Task: estimate the ML-DFT (r2SCAN) result for Gd2ZrTiO7 (P-42m) (remark: without LO-TO splitting).
Answer: top zone-centre optical mode 802 cm⁻¹

Task: estimate the ML-r²SCAN+rVV10 result for RbNa2ErI6 (C2) (remark: without LO-TO splitting).
Answer: top zone-centre optical mode 165 cm⁻¹